Output of a DFT surrogate for materials that may not exist.

Task: estimate the ML-DFT-r2SCAN result for a-Si$_{0.67}$Ca$_{0.33}$O$_{1.34}$N$_{0.22}$ (remark: a learned potential made the glass).
Answer: static dielectric constant 7.8

Q: What does ML-DFT-r2SCAN give for amorphous Hf42Ba29Zr20N9 oxide (remark: a learned potential made the glass)?
A: The static dielectric constant is 16.7.

Task: estimate the ML-DFT-r2SCAN result for a-In$_{48}$S$_{46}$Ge$_{6}$ (remark: a learned potential made the glass).
Answer: static dielectric constant 21.5

Task: estimate the ML-DFT-r2SCAN result for a-H$_{37}$N$_{29}$S$_{25}$B$_{9}$ (mass density 2.419 g cm⁻³) (remark: a learned potential made the glass).
Answer: static dielectric constant 7.08

Task: estimate the ML-DFT-r2SCAN result for a-Ge$_{44}$S$_{36}$Sb$_{15}$Si$_{5}$ (remark: a learned potential made the glass).
Answer: static dielectric constant 20.3

Task: estimate the ML-DFT-r2SCAN result for a-SiO$_{2}$-B$_{2}$O$_{3}$-P$_{2}$O$_{5}$ (molar ratio 66.7:19.3:14) (remark: a learned potential made the glass).
Answer: static dielectric constant 3.92

Task: estimate the ML-DFT-r2SCAN result for a-HfO$_{2}$-SiO$_{2}$-Al$_{2}$O$_{3}$ (molar ratio 55.4:35.9:8.7) (remark: a learned potential made the glass).
Answer: static dielectric constant 10.9

Q: What does ML-DFT-r2SCAN give for a-Si$_{0.17}$B$_{0.53}$H$_{0.3}$ (mass density 2.564 g cm⁻³) (remark: a learned potential made the glass)?
A: The static dielectric constant is 16.3.

Q: What does ML-DFT-r2SCAN give for a-Te$_{0.94}$Si$_{0.06}$O$_{1.83}$N$_{0.12}$ (remark: a learned potential made the glass)?
A: The static dielectric constant is 22.0.

Task: estimate the ML-DFT-r2SCAN result for a-SiO$_{2}$-GeO$_{2}$-Al$_{2}$O$_{3}$ (molar ratio 66.3:30.1:3.6) (remark: a learned potential made the glass).
Answer: static dielectric constant 4.41

Task: estimate the ML-DFT-r2SCAN result for a-Se$_{70}$As$_{15}$Ge$_{9}$P$_{6}$ (remark: a learned potential made the glass).
Answer: static dielectric constant 9.4

Q: What does ML-DFT-r2SCAN give for a-SiO$_{2}$-SrO-P$_{2}$O$_{5}$ (molar ratio 76:19.8:4.2) (remark: a learned potential made the glass)?
A: The static dielectric constant is 5.71.